Estimated by a model fitted to DFT

crystal & method & remark & ideal work of separation (W_sep) [J m-2] \\
\hline
Pnma BaBr2(100) on Fm-3m NaH(100) & ML-r2SCAN+rVV10 & - & 0.2 \\
tetragonal AlGaAs2(001) [zincblende (100)]/orthorhombic Cs2Se3(010) stack & ML-r2SCAN+rVV10 & - & 0.62 \\
MoSi2-type TaNi2(110)/cubic LaCd(110) stack & ML-r2SCAN+rVV10 & - & 2.92 \\
Im-3m Mo(110) on P-1 In4Sn3O12(001) & ML-r2SCAN+rVV10 & this method failed a lab check: work of separation & 3.06 \\
L12 NbIr3(100)/tetragonal CoPt(100) stack & ML-r2SCAN+rVV10 & - & 5.48 \\
tetragonal CuAl2(211)/hexagonal C(0001) stack & ML-r2SCAN+rVV10 & - & 0.31 \\
orthorhombic AlTaO4(010)/orthorhombic PtO2(010) stack & ML-r2SCAN+rVV10 & - & 1.15 \\
fcc Au(110)/cubic HoTl(100) stack & ML-r2SCAN+rVV10 & - & 3.52 \\
cubic YIr2(100)/orthorhombic HfSi(210) stack & ML-r2SCAN+rVV10 & - & 3.77 \\
tetragonal V3B2(100)/orthorhombic BaSiN2(010) stack & ML-r2SCAN+rVV10 & this method failed a lab check: work of separation & 0.78 \\
tetragonal MoSi2(001)/AlB2-type YSi2(10-10) stack & ML-r2SCAN+rVV10 & - & 2.19 \\
Im-3m Li(111) on P4/mmm SrNb4O6(001) & ML-r2SCAN+rVV10 & - & 1.78 \\
body-centered tetragonal In(110)/cubic RbBr(110) stack & ML-r2SCAN+rVV10 & this method failed a lab check: work of separation & 0.28 \\
Pm-3m ThRh3(100) on Pm-3m YbPd(110) & ML-r2SCAN+rVV10 & - & 3.43 \\
Cu3Au-type PaIr3(100)/cubic Fe3O4(100) stack & ML-r2SCAN+rVV10 & - & 3.49 \\
hexagonal Tm(0001)/hcp Er(10-11) stack & ML-r2SCAN+rVV10 & - & 2.39 \\
Fm-3m YB12(110) on F-43m InAs(110) & ML-r2SCAN+rVV10 & this method failed a lab check: work of separation & 1.69 \\
fcc Pd(110)/orthorhombic Pd3B(010) stack & ML-r2SCAN+rVV10 & - & 3.3 \\
tetragonal FePt(100)/bcc Mo(110) stack & ML-r2SCAN+rVV10 & - & 4.77 \\
WC-type MoP(0001)/rhombohedral MgTiO3(01-12) stack & ML-r2SCAN+rVV10 & this method failed a lab check: work of separation & 2.3 \\
P63mc MoN(10-10) on Fm-3m LiF(100) & ML-r2SCAN+rVV10 & this method failed a lab check: work of separation & 0.74 \\
hexagonal Cr2AlC(10-10)/hexagonal CrSb(10-10) stack & ML-r2SCAN+rVV10 & - & 1.35 \\
CrB-type NiB(010)/tetragonal Ba2ZrO4(001) stack & ML-r2SCAN+rVV10 & this method failed a lab check: work of separation & 0.88 \\
Fm-3m Ir2P(111) on I4/mmm ZrAl3(001) & ML-r2SCAN+rVV10 & - & 3.98 \\
TiSi2(010) (Cmcm)/orthorhombic Ca2Sn(001) stack & ML-r2SCAN+rVV10 & this method failed a lab check: work of separation & 1.56 \\
δ-Ni2Si(001)/wurtzite-derived Mg2PN3(100) stack & ML-r2SCAN+rVV10 & this method failed a lab check: work of separation & 1.89 \\
cubic La(100)/β-W(110) stack & ML-r2SCAN+rVV10 & - & 3.29 \\
cubic TiN(100)/rhombohedral Ba3As2O8(0001) stack & ML-r2SCAN+rVV10 & this method failed a lab check: work of separation & 0.58 \\
tetragonal WO3(001)/rhombohedral MgTiO3(01-12) stack & ML-r2SCAN+rVV10 & - & 0.77 \\
Td-WTe2(001)/rhombohedral RbSmS2(10-14) stack & ML-r2SCAN+rVV10 & this method failed a lab check: work of separation & 0.29 \\
orthorhombic BaTiO3(010)/cubic ZnAl2O4(110) stack & ML-r2SCAN+rVV10 & - & 2.77 \\
cubic HfW2(100)/eulytite-type Bi4Ge3O12(100) stack & ML-r2SCAN+rVV10 & this method failed a lab check: work of separation & 3.47 \\